Estimates, from a fitted model

Columns: ML-estimated χ [electron volts]; ML-estimated melting temperature [K]; ML-estimated bulk modulus [gigapascals]
SnH₅CCl₃N₂: 3.41 450 11
KAu: 2.02 895 20
AgF₀.₇₅I₀.₂₅: 4.41 757 50
SnH5CI3Cl2: 3.44 373 9
Zn₁.₆Sn₀.₄N₂: 4.04 1516 150
SrZn₃SSe₃: 3.27 1460 52
SrH₆NOF₃: 0.72 633 32
KCuBr₃ (C222₁, orthorhombic): 4.72 676 15